Output of a DFT surrogate for materials that may not exist:

compound & theory & remark & result \\
\hline
amorphous GeTiSrON (17.9 at.% Ge, 14.3 at.% Ti, 7.6 at.% Sr, 36.7 at.% O and 23.5 at.% N) & ML-r2SCAN & a learned potential made the glass & estimated band gap E$_g$ including band-tail states 2.38 eV \\
amorphous MgSiSrON (24.7 at.% Mg, 14.7 at.% Si, 8.1 at.% Sr, 33.1 at.% O and 19.4 at.% N) & ML-HSE06 & a learned potential made the glass & estimated band gap E$_g$ including band-tail states 3.48 eV \\
amorphous SiAlLaON (24.7 at.% Si, 8 at.% Al, 7.2 at.% La, 36.7 at.% O and 23.5 at.% N) & ML-HSE06 & a learned potential made the glass & estimated band gap E$_g$ including band-tail states 4.30 eV \\
amorphous Si45Sr31Ta24 oxynitride with 33% N & ML-r2SCAN & a learned potential made the glass & estimated band gap E$_g$ including band-tail states 2.85 eV \\
amorphous silicon strontium oxide (Sr/(Si+Sr) = 0.32) & ML-HSE06 & a learned potential made the glass & estimated band gap E$_g$ including band-tail states 5.39 eV \\
amorphous Si25Ga5Ge7Se63 & ML-r2SCAN+D3 & a learned potential made the glass & estimated bandgap without tail states 2.10 eV \\
amorphous Si96Sc4 oxide & ML-HSE06 & a learned potential made the glass & estimated band gap E$_g$ including band-tail states 6.26 eV \\
amorphous S-As-Si-Ge-Te (26 at.% As, 16 at.% Si, 15 at.% Ge and 3 at.% Te, balance S) & ML-r2SCAN+D3 & a learned potential made the glass & estimated bandgap without tail states 1.80 eV \\
amorphous silicon aluminum titanium oxide (Al/(Si+Al+Ti) = 0.39, Ti/(Si+Al+Ti) = 0.11) & ML-HSE06 & a learned potential made the glass & estimated band gap E$_g$ including band-tail states 4.49 eV \\
amorphous gallium silicon yttrium oxide (Si/(Ga+Si+Y) = 0.39, Y/(Ga+Si+Y) = 0.07) & ML-r2SCAN & a learned potential made the glass & estimated band gap E$_g$ including band-tail states 3.77 eV \\
amorphous Si86Sr14 oxynitride with 9% N & ML-r2SCAN & a learned potential made the glass & estimated band gap E$_g$ including band-tail states 3.81 eV \\
amorphous Se-Ge-Ga-Sb (17 at.% Ge, 14 at.% Ga and 13 at.% Sb, balance Se) & ML-r2SCAN+D3 & a learned potential made the glass & estimated bandgap without tail states 1.65 eV \\
amorphous SiAlTaON (15 at.% Si, 10.4 at.% Al, 10.4 at.% Ta, 49.4 at.% O and 14.8 at.% N) & ML-HSE06 & a learned potential made the glass & estimated band gap E$_g$ including band-tail states 3.71 eV \\
amorphous silicon aluminum magnesium oxide (Al/(Si+Al+Mg) = 0.34, Mg/(Si+Al+Mg) = 0.24) & ML-HSE06 & a learned potential made the glass & estimated band gap E$_g$ including band-tail states 5.41 eV \\
amorphous As54La46 oxynitride with 32% N & ML-r2SCAN & a learned potential made the glass & estimated band gap E$_g$ including band-tail states 2.76 eV \\
amorphous SiYMgON (29.9 at.% Si, 4.4 at.% Y, 2.2 at.% Mg, 53.4 at.% O and 10.2 at.% N) & ML-HSE06 & a learned potential made the glass & estimated band gap E$_g$ including band-tail states 4.88 eV \\
amorphous Se-As-Si-S (20 at.% As, 19 at.% Si and 6 at.% S, balance Se) & ML-r2SCAN+D3 & a learned potential made the glass & estimated bandgap without tail states 2.07 eV \\
amorphous silicon magnesium aluminum oxide (Mg/(Si+Mg+Al) = 0.31, Al/(Si+Mg+Al) = 0.17) & ML-r2SCAN & a learned potential made the glass & estimated band gap E$_g$ including band-tail states 4.33 eV \\
amorphous Ge-Se-Te (28 at.% Se and 22 at.% Te, balance Ge) & ML-HSE06 & a learned potential made the glass & estimated bandgap without tail states 1.49 eV \\
amorphous Ga92Cu8 oxide & ML-r2SCAN & a learned potential made the glass & estimated band gap E$_g$ including band-tail states 2.89 eV \\
amorphous Ga16Si9Se75 & ML-r2SCAN+D3 & a learned potential made the glass & estimated bandgap without tail states 1.49 eV \\
amorphous Si65Al20Ti9Y6 oxide & ML-HSE06 & a learned potential made the glass & estimated band gap E$_g$ including band-tail states 4.74 eV \\
amorphous S-Ge-Si-Se (39 at.% Ge, 11 at.% Si and 8 at.% Se, balance S) & ML-r2SCAN+D3 & a learned potential made the glass & estimated bandgap without tail states 1.71 eV \\
amorphous silicon yttrium strontium oxide (Si$_{0.77}$Y$_{0.14}$Sr$_{0.09}$O$_{1.84}$) & ML-HSE06 & a learned potential made the glass & estimated band gap E$_g$ including band-tail states 5.77 eV \\
amorphous silicon yttrium strontium oxide (Y/(Si+Y+Sr) = 0.17, Sr/(Si+Y+Sr) = 0.14) & ML-r2SCAN & a learned potential made the glass & estimated band gap E$_g$ including band-tail states 4.61 eV \\
amorphous MgSiON (34.4 at.% Mg, 12.7 at.% Si, 39.2 at.% O and 13.8 at.% N) & ML-HSE06 & a learned potential made the glass & estimated band gap E$_g$ including band-tail states 3.71 eV \\
amorphous S-Si-As-Ga (31 at.% Si, 15 at.% As and 14 at.% Ga, balance S) & ML-HSE06 & a learned potential made the glass & estimated bandgap without tail states 2.37 eV \\
amorphous Y56As44 oxynitride with 39% N & ML-HSE06 & a learned potential made the glass & estimated band gap E$_g$ including band-tail states 3.58 eV \\
amorphous SiLaON (20.4 at.% Si, 18.8 at.% La, 44.4 at.% O and 16.4 at.% N) & ML-HSE06 & a learned potential made the glass & estimated band gap E$_g$ including band-tail states 4.30 eV \\
amorphous magnesium aluminum silicon tantalum oxide (Al/(Mg+Al+Si+Ta) = 0.17, Si/(Mg+Al+Si+Ta) = 0.15, Ta/(Mg+Al+Si+Ta) = 0.12) & ML-HSE06 & a learned potential made the glass & estimated band gap E$_g$ including band-tail states 5.15 eV \\
amorphous Ge14Sb14Se72 & ML-HSE06 & a learned potential made the glass & estimated bandgap without tail states 2.03 eV \\
amorphous Al57Si43 oxynitride with 9% N & ML-HSE06 & a learned potential made the glass & estimated band gap E$_g$ including band-tail states 4.82 eV \\